Machine-learning estimates, not calculations

formula; space group; case; functional; result
GaInO4Zn; P2/m; P(Zn)–V(In) center, ordered alloy structure; ML-HSE; binding energy (positive if they attract) (P_Zn(+3) + v_In(-3) → P_Zn–v_In(0)) 3.05 eV
HfO2; Pca21; S(O)–Si(Hf) center; ML-predicted HSE; binding energy (positive if they attract) (S_O(+2) + Si_Hf(0) → S_O–Si_Hf(+2)) 2.17 eV
zincite (OZn); -; Zr(Zn)–Zr(Zn) center; estimated HSE; binding energy (positive if they attract) (Zr_Zn(+2) + Zr_Zn(+2) + e⁻ → Zr_Zn–Zr_Zn(+3)) -1.09 eV
N2OSi2; Cmc21; O(Si)–Y(Si) center; ML-HSE; binding energy (positive if they attract) (Fermi level at the conduction band's bottom) -0.66 eV
4H-CSi; P63mc; P(Si)–V(C) center; surrogate HSE; binding energy (positive if they attract) (Fermi level at the valence band's top) -0.62 eV
α-quartz SiO2; P3221; Ga on Si's site next to Y on Si's site; surrogate HSE; binding energy (positive if they attract) (Ga_Si(-1) + Y_Si(-1) → Ga_Si–Y_Si(-2)) -1.15 eV
diamond cubic Si; Fd-3m; Ni(Si)–N(i) center; ML-HSE; binding energy (positive if they attract) (between neutral defects) 1.49 eV
HfZrO4; Pc; Ga on Hf's site next to interstitial Cr, an ordered alloy; estimated HSE; binding energy (positive if they attract) (Ga_Hf(-1) + Cr_i(+2) → Ga_Hf–Cr_i(+1)) 1.19 eV
zinc-blende GaSb; -; Na(Ga)–Te(Sb) center; surrogate HSE; binding energy (positive if they attract) (Na_Ga(-2) + Te_Sb(+1) → Na_Ga–Te_Sb(-1)) 0.87 eV
diamond-cubic Ge; -; Bi(Ge)–V(Ge) center; ML-predicted HSE; binding energy (positive if they attract) (Bi_Ge(+1) + v_Ge(-3) → Bi_Ge–v_Ge(-2)) 1.64 eV
beta-Ga2O3; -; Ba(Ga)–Ge(Ga) center; ML-HSE; binding energy (positive if they attract) (between neutral defects) 3.48 eV
rutile (O2Ti); -; Nb(Ti)–Si(Ti) center; estimated HSE; binding energy (positive if they attract) (Nb_Ti(+1) + Si_Ti(+1) → Nb_Ti–Si_Ti(+2)) 0.01 eV
cubic InP; F-43m; As(In)–Si(In) center; ML-predicted HSE; binding energy (positive if they attract) (Fermi level at the valence band's top) -0.5 eV
α-quartz GeO2; P3121; Be on Ge's site next to Se on O's site; ML-estimated HSE; binding energy (positive if they attract) (Be_Ge(0) + Se_O(+1) → Be_Ge–Se_O(+1)) 3.49 eV
h-BN; P63/mmc; B on N's site next to Nb on B's site; ML-HSE; binding energy (positive if they attract) (Fermi level at the conduction band's bottom) 1.42 eV
wurtzite GaN; P63mc; Ta on Ga's site next to a vacancy of N; ML-HSE; binding energy (positive if they attract) (between neutral defects) 2.11 eV